Surrogate-model predictions

monoclinic hafnium(IV) oxide, complex formed by a barium-on-hafnium substitution and a lanthanum-on-hafnium substitution / surrogate hybrid DFT (HSE06) / pairing energy (neutral pair from neutral constituents, energy released on pairing): 0.7 eV